Machine-learning estimates, not calculations

At the surrogate HSE level, a complex of O-site I and Mg-site In in cubic magnesium oxide (MgO) in Fm-3m shows an E_b for neutral defects (energy cost of separating the pair) of 1.23 eV. According to ML-predicted HSE, a complex of O-site Te and Li in an interstitial position in rutile tin dioxide in P42/mnm has an E_b for (Te_O–Li_i)^{•••••••} formed from Te_O^{••••••} + Li_i^{•} (energy cost of separating the pair) of -1.28 eV. According to estimated HSE, a complex of Si-site Na and Si-site Nb in α-quartz silica has an E_b for neutral defects (energy cost of separating the pair) of 4.92 eV. According to estimated HSE, a complex of La-site Li and Mn in an interstitial position in hexagonal lanthana in P-3m1 has an E_b for E_F at midgap (energy cost of separating the pair) of 1.66 eV.